Surrogate-model predictions

film of hexagonal BaAg5(0001) on fcc Co(111) | ML-estimated r²SCAN+rVV10 | work of separation (WoS): 2.41 J/m2
P-6m2 WN(10-10) on C2 Ni5Ge3(100) | ML-estimated r²SCAN+rVV10 | work of separation (WoS): 2.38 J/m2
Fm-3m Ir(111) on I-42d AgAlSe2(110) | ML-estimated r²SCAN+rVV10 (remark: this method failed a lab check: work of separation) | work of separation (WoS): 1.96 J/m2
film of hexagonal VB2(10-12) on cubic CsBr(100) | ML-estimated r²SCAN+rVV10 (remark: this method failed a lab check: work of separation) | work of separation (WoS): 0.84 J/m2
film of TiO2(100) [P42/mnm] on cubic CsHgF3(100) | ML-estimated r²SCAN+rVV10 | work of separation (WoS): 0.93 J/m2
film of cubic TiIr3(100) on half-Heusler ZrCoBi(100) | ML-estimated r²SCAN+rVV10 (remark: this method failed a lab check: work of separation) | work of separation (WoS): 3.95 J/m2
film of rhombohedral Zr3O(0001) on body-centered tetragonal In(101) | ML-estimated r²SCAN+rVV10 | work of separation (WoS): 3.01 J/m2
Fm-3m Al(100) on P63/mmc Dy(10-11) | ML-estimated r²SCAN+rVV10 | work of separation (WoS): 2.5 J/m2
film of fcc Pb(100) on cubic KMgF3(100) | ML-estimated r²SCAN+rVV10 (remark: this method failed a lab check: work of separation) | work of separation (WoS): 0.29 J/m2
film of hexagonal Co(0001) on cubic ZrRh3(111) | ML-estimated r²SCAN+rVV10 | work of separation (WoS): 4.24 J/m2
film of cubic MgPd(100) on hexagonal LaGa2(10-11) | ML-estimated r²SCAN+rVV10 | work of separation (WoS): 2.72 J/m2
film of cubic HfC(100) on rhombohedral KErS2(10-11) | ML-estimated r²SCAN+rVV10 (remark: this method failed a lab check: work of separation) | work of separation (WoS): 0.5 J/m2
film of cubic Co2MnGa(100) on trigonal MgBe2N2(10-11) | ML-estimated r²SCAN+rVV10 (remark: this method failed a lab check: work of separation) | work of separation (WoS): 1.8 J/m2
film of fcc Au(111) on trigonal MgAl2C2(0001) | ML-estimated r²SCAN+rVV10 (remark: this method failed a lab check: work of separation) | work of separation (WoS): 1.74 J/m2
film of cubic Nb3Pt(110) on tetragonal Ti5Te4(100) | ML-estimated r²SCAN+rVV10 | work of separation (WoS): 2.1 J/m2
Ba(110)/Si-terminated V3Si(111) | ML-estimated r²SCAN+rVV10 (remark: this method has passed no lab check, and failed one on pairs that react) | interfacial cleavage energy: 1.85 J/m2